## Sr₂AgIr₆Al (space group C2/m)
ML-DFT (r2SCAN) results
imaginary dielectric function ε_2 (interband only) at 1.25 eV: 33.4

## La₂Zn₇Sn (space group P4̄m2)
ML-DFT (r2SCAN) results
imaginary dielectric function ε_2 (interband only) at 5 eV: 7.97

## calcium selenite (space group Pnma)
ML-DD-r2SCANH with spin-orbit coupling results
minimum direct energy gap less the fundamental gap with the dielectric-dependent hybrid DD-r²SCANH: 0.135 eV

## Ba₉Na₃Ta₃Si₂O₂₂ (space group C2/m)
ML-hybrid DFT (HSE06) results
estimated smallest direct band-gap energy E_g,dir: 5.17 eV

## Nb₂Co₆N (space group Fm3̄m)
ML-DFT (r2SCAN) results
product of resistivity and mean free path: 20.8 ×10⁻¹⁶ Ω m²

## Gd₃Sc₁₃O₂₄ (space group C2)
ML-r2SCAN and HSE06 results
largest longitudinal piezoelectric modulus d: 0.6 pC/N

## C₁₂N₂Br₂F₈ (space group Cmcm)
ML-r2SCAN+rVV10 results
E_coh per atom: 5.19 eV per atom

## KNa₂CeI₆ (space group R3)
ML-r2SCAN+U shifted to the HSE06 gap results
direct absorption coefficient at 589 nm: 0.0 per μm

## SrV2O(AsO4)2 (space group Pnma)
ML-r2SCAN+U results
zero-point energy: 72.3 meV per atom

## CuTe₂₄Ir₁₅Pd₄Se₂ (space group Pmn2₁)
ML-DFT (r2SCAN) results
Poisson coefficient: 0.314

## Mg₃InP₃ (space group Pnma), T = 300 K
ML-DFT (r2SCAN) results
percent of heat-carrying phonon scattering due to four-phonon processes: 13.2

## MgBe₄Te₅ (space group R3m)
ML-r2SCAN+rVV10 and r2SCAN results
maximum thickness-mode electromechanical coupling coefficient k_t²: 0.34 %

## Al₂SnTe (space group I4̄2d)
ML-r2SCAN+rVV10 and r2SCAN results
polaronic binding energy of a hole: 6.2 meV

## Rb₂BiAsSe₄ (space group Imma)
ML-r2SCAN+rVV10 results
estimated smallest direct gap including spin–orbit coupling (SOC): 1.22 eV

## Pd₆CuCd₅ (space group Immm)
ML-DFT (r2SCAN) results
imaginary dielectric function ε_2 (interband only) at 3 eV: 8.2

## Pd₄Cu₂Zn (space group R3̄m)
ML-DFT (r2SCAN) results
Poisson coefficient: 0.353

## Hf₃Zr₃GeBi₂ (space group P6̄2m)
ML-DFT (r2SCAN) results
spectral width of the indefinite-permittivity range: 0.000 eV

## Ce2TeSe2 (space group P-3m1)
ML-r2SCAN+rVV10 shifted to the HSE06 gap results
long-wavelength refractive index: 2.52

## ScGa₂AlO₆ (space group C2/c)
ML-DFT (r2SCAN) results
DOS-weighted average phonon frequency ω_av: 412 cm⁻¹

## Na2S2O7 (space group P-1)
ML-DFT (r2SCAN) results
stabilisation energy of the electron polaron: 182 meV

## RbAgFe2NbO5(PO4) (space group C2/m)
ML-r2SCAN+U results
maximum local magnetic moment: 3.9 μ_B

## RhCuAgMg (space group Pmmm)
ML-DFT (r2SCAN) results
E_form (SOC): -0.17 eV per atom

## RbNa2FeO3 (space group Pnma), (100) surface
ML-r2SCAN+U results
estimated surface band gap: 1.53 eV

## BaAl₂Ge (space group P3̄), neutral missing Al atom
ML-DFT (r2SCAN) results
ΔM_tot per vacancy: 0.000 μ_B

## In(SeH)Se (space group Pna2₁)
ML-r2SCAN shifted to the HSE06 gap results
photon energy at which the direct absorption coefficient reaches 1 μm⁻¹: 2.29 eV

## CsFr₂TlH₄ (space group P2/m)
ML-r2SCAN+rVV10 shifted to the HSE06 gap results
Abbe no.: 10.1

## Al₄Sb₃As (space group P4̄3m), T = 300 K
ML-r2SCAN+rVV10 results
heat-capacity-weighted anharmonic phonon linewidth as a percentage of frequency: 0.31

## Cd₀.₆₂₅Mg₀.₃₇₅S₀.₈₁₂₅Te₀.₁₈₇₅/Hg₀.₂₅Mg₀.₇₅S₀.₃₁₂₅Se₀.₆₈₇₅ on GaSb(001)
ML-HSE06 + SOC results
estimated bandgap of Cd₀.₆₂₅Mg₀.₃₇₅S₀.₈₁₂₅Te₀.₁₈₇₅: 2.01 eV

## V₃ZnCoMo₃F₂₉ (space group P2₁)
ML-r2SCAN+U shifted to the HSE06 gap results
birefringence value (Δn) at λ = 589 nm: 0.104

## film of V₃S(110) (I4̄2m) on Zn₂V₂O₇(021) (C2/m)
ML-r2SCAN+rVV10 results
smallest cross-interface atomic separation: 1.88 angstrom

## CoSnTa₂O₈ (space group P1̄)
ML-DFT (r2SCAN) results
elastic stiffness constant C11: 338 GPa

## Na₃VAgAsCl₁₂ (space group C2/m)
ML-hybrid DFT (HSE06) results
estimated smallest direct band-gap energy E_g,dir: 1.71 eV